Learned estimates of DFT results (not calculations):

With ML-PBEsol+SOC, we obtain for ZrCo<sub>3</sub>SnSb<sub>2</sub> in P31m a resistivity at 300 K of 61 μΩ cm.
With ML-r2SCAN, we obtain for AlZn<sub>2</sub>Tc<sub>3</sub> in Pmm2 a resistivity at 300 K of 33.3 μΩ cm.
With ML-r2SCAN, we obtain for Y<sub>4</sub>Mo<sub>5</sub>Si<sub>9</sub> in P-6m2 a resistivity at 300 K of 109 μΩ cm.
Calculations on CuGeAsO in R3m with ML-r2SCAN yield a resistivity at 300 K of 55 μΩ cm.
Calculations on Ge<sub>2</sub>Pt in Cmcm with ML-PBEsol yield a resistivity at 300 K of 24.2 μΩ cm.
Calculations on Ni2C in P-31m with ML-r2SCAN yield a resistivity at 300 K of 26.0 μΩ cm.
With ML-PBEsol+SOC, we obtain for Sr3Mg9AsIr8 in C2/m a resistivity at 300 K of 63 μΩ cm.
With ML-r2SCAN, we obtain for TiPtGa<sub>2</sub> in P4/mmm a resistivity at 300 K of 18.7 μΩ cm.
With ML-PBEsol+SOC, we obtain for Hf<sub>4</sub>TaNb<sub>3</sub>C<sub>8</sub> in Fd-3m a resistivity at 300 K of 22.5 μΩ cm.
Calculations on BaCuIn<sub>2</sub> in Cmcm with ML-r2SCAN yield a resistivity at 300 K of 34.1 μΩ cm.
Calculations on Zr<sub>3</sub>Pd<sub>2</sub>PtIn<sub>3</sub> in P-62m with ML-PBEsol yield a resistivity at 300 K of 69 μΩ cm.
Calculations on TbHf5Ge4 in Amm2 with ML-r2SCAN yield a resistivity at 300 K of 56 μΩ cm.
Calculations on Y4SnC2Bi in P-6m2 with ML-r2SCAN yield a resistivity at 300 K of 26.3 μΩ cm.
Calculations on Dy<sub>6</sub>Au<sub>2</sub>In in Immm with ML-r2SCAN yield a resistivity at 300 K of 188 μΩ cm.
Calculations on MgTi<sub>3</sub>Co<sub>8</sub>Mo in Cm with ML-PBEsol yield a resistivity at 300 K of 80 μΩ cm.
Calculations on Y<sub>2</sub>PtGa in P4/mmm with ML-r2SCAN yield a resistivity at 300 K of 31.5 μΩ cm.
With ML-r2SCAN, we obtain for YPtIn in P-62m a resistivity at 300 K of 46.1 μΩ cm.
Calculations on Sm<sub>2</sub>ZnO<sub>2</sub> in I4/mmm with ML-r2SCAN yield a resistivity at 300 K of 50 μΩ cm.
With ML-r2SCAN, we obtain for Y<sub>3</sub>Mg<sub>7</sub>Pt<sub>4</sub> in P3m1 a resistivity at 300 K of 41.6 μΩ cm.
Calculations on SmAuAs<sub>2</sub> in P4/nmm with ML-r2SCAN yield a resistivity at 300 K of 26.0 μΩ cm.
With ML-r2SCAN, we obtain for ZrV<sub>2</sub>Se<sub>4</sub> in I4/mmm a resistivity at 300 K of 117 μΩ cm.
Calculations on ZnNi4Mo3N5 in C2/c with ML-r2SCAN yield a resistivity at 300 K of 55 μΩ cm.
With ML-r2SCAN, we obtain for Nb<sub>7</sub>Sn in Pm-3 a resistivity at 300 K of 84 μΩ cm.
Calculations on Zr<sub>5</sub>AuP<sub>3</sub> in P6<sub>3</sub>/mcm with ML-PBEsol+SOC yield a resistivity at 300 K of 62 μΩ cm.